Values estimated by a neural network for materials that may not exist (not simulated directly):

According to an ML model of a learned potential, amorphous Si68Sr32 oxynitride with 29% N has a volumetric mass density of 3.3 g/cc.

According to an ML model of a learned potential, gallium-antimony-selenium glass (4 at.% Ga, 24 at.% Sb and 72 at.% Se) has a volumetric mass density of 5.0 g/cc.

According to an ML model of a learned potential, amorphous Mg71As29 oxide has a volumetric mass density of 3.4 g/cc.

According to an ML model of a learned potential, Al-Si-Ti-O glass (cation ratio Al:Si:Ti = 71:24:5) has a volumetric mass density of 2.8 g/cc.

At the ML model of a learned potential level, amorphous Al90Se10 oxide shows a volumetric mass density of 3.1 g/cc.

According to an ML model of a learned potential, Mg-Si-Sc-O glass (cation ratio Mg:Si:Sc = 36:34:30) has a volumetric mass density of 3.1 g/cc.

According to an ML model of a learned potential, amorphous Al42Mg42Se8Ti8 oxide has a volumetric mass density of 3.1 g/cc.

At the ML model of a learned potential level, germanium-silicon-sulfur glass (4 at.% Ge, 8 at.% Si and 88 at.% S) shows a volumetric mass density of 1.9 g/cc.

According to an ML model of a learned potential, amorphous Ga74Mg15Sc11 oxynitride with 25% N has a volumetric mass density of 4.1 g/cc.

At the ML model of a learned potential level, germanium-arsenic-tellurium glass (5 at.% Ge, 34 at.% As and 61 at.% Te) shows a volumetric mass density of 5.4 g/cc.

At the ML model of a learned potential level, germanium-silicon-antimony-selenium-sulfur glass (43 at.% Ge, 8 at.% Si, 8 at.% Sb, 28 at.% Se and 13 at.% S) shows a volumetric mass density of 4.3 g/cc.

According to an ML model of a learned potential, amorphous Al55Si29Sc11Ti5 oxynitride with 30% N has a volumetric mass density of 3.0 g/cc.

According to an ML model of a learned potential, gallium-nickel-selenium glass (17 at.% Ga, 8 at.% Ni and 75 at.% Se) has a volumetric mass density of 4.4 g/cc.

According to an ML model of a learned potential, Al-Ta-Si-O glass (cation ratio Al:Ta:Si = 75:20:5) has a volumetric mass density of 4.2 g/cc.

At the ML model of a learned potential level, amorphous Si91La9 oxynitride with 9% N shows a volumetric mass density of 2.7 g/cc.

According to an ML model of a learned potential, Mg-Si-O glass (cation ratio Mg:Si = 55:45) has a volumetric mass density of 2.7 g/cc.